Estimated by a model fitted to DFT

formula, space group, case, theory, remark, result
cubic boron monoarsenide, #216, pair made of Sn incorporated on the B sublattice and a B vacancy, ML-HSE06, shallow levels aren't counted, (+1/0) CTL below the CBM 1.58 eV
alpha-aluminum(III) oxide, #167, pair made of Mg incorporated on the Al sublattice and Mg incorporated on the Al sublattice, surrogate HSE06, shallow levels aren't counted, (-1/-2) CTL below the CBM 6.67 eV